Y4CuPd2Te (space group P2/m)
functional: ML-r2SCAN meta-GGA
plasma energy: 3.26 eV

monoclinic CaLaIrGe2 (space group C2/m, #12)
functional: ML-r2SCAN meta-GGA
plasma energy: 2.51 eV

SrNa2Ge17 (space group Fd-3m)
functional: ML-r2SCAN meta-GGA
plasma energy: 1.87 eV

orthorhombic La2NiSi (space group Amm2, #38)
functional: ML-r2SCAN meta-GGA
plasma energy: 2.29 eV

La3Tl5 (space group Cmcm)
functional: ML-r2SCAN meta-GGA
plasma energy: 2.41 eV

trigonal Pd3CuZn2 (space group P-3m1, #164)
functional: ML-r2SCAN meta-GGA
plasma energy: 5.96 eV

tetragonal Sr3CaGa (space group P4_2/mnm, #136)
functional: ML-r2SCAN meta-GGA
plasma energy: 1.73 eV

tetragonal Sc5BiAu4 (space group I4/mmm, #139)
functional: ML-r²SCAN, from the Fermi surface
mean plasma frequency: 3.99 eV

Ti6Mn4Au5N5 (space group I4mm)
functional: ML-r²SCAN, from the Fermi surface
mean plasma frequency: 2.72 eV

rhombohedral Rh3Si2Sb2 (space group R-3m, #166)
functional: ML-r2SCAN meta-GGA
plasma energy: 4.35 eV

tetragonal K2MnMoN4 (space group I-4, #82)
functional: ML-r2SCAN meta-GGA
unscreened plasma frequency ω_p from the r²SCAN functional: 1.39 eV

rhombohedral CoRuMgGe (space group R-3m, #166)
functional: ML-r2SCAN meta-GGA
plasma energy: 4.25 eV

orthorhombic TiIrGa (space group Pnma, #62)
functional: ML-r2SCAN meta-GGA
plasma energy: 2.56 eV

cubic Sc3SbAl2 (space group Fm-3m, #225)
functional: ML-r2SCAN meta-GGA
plasma energy: 2.50 eV

tetragonal Sr4Zn12Cr9CuRh (space group P-4m2, #115)
functional: ML-r2SCAN meta-GGA
plasma energy: 2.24 eV

monoclinic Y2Zr3Ir2 (space group C2/m, #12)
functional: ML-r2SCAN meta-GGA
plasma energy: 2.73 eV

Sc4Hf (space group I4/m)
functional: ML-r2SCAN meta-GGA
plasma energy: 2.52 eV

orthorhombic Sc2BiO (space group Pmmn, #59)
functional: ML-r2SCAN meta-GGA
plasma energy: 2.85 eV

hexagonal Ni5BeGe3 (space group P6_3/mcm, #193)
functional: ML-r2SCAN meta-GGA
plasma energy: 4.12 eV

hexagonal HoPdZn (space group P-62m, #189)
functional: ML-r2SCAN meta-GGA
plasma energy: 3.87 eV

hexagonal TiPd3Cu2 (space group P6_3/mmc, #194)
functional: ML-r2SCAN meta-GGA
plasma energy: 3.51 eV

monoclinic Sr3InSn (space group C2/m, #12)
functional: ML-r²SCAN+rVV10
plasma energy: 2.00 eV

orthorhombic V3WMo8 (space group Immm, #71)
functional: ML-r2SCAN meta-GGA
plasma energy: 6.75 eV

hexagonal YRhGa (space group P-62m, #189)
functional: ML-r2SCAN meta-GGA
plasma energy: 3.46 eV